Surrogate-model predictions

Q: What does ML-predicted r2SCAN+rVV10 give for orthorhombic FeSe2(010) covered by orthorhombic NiSi(001) (remark: this method failed a lab check: work of separation)?
A: The work of separation is 1.72 J m⁻².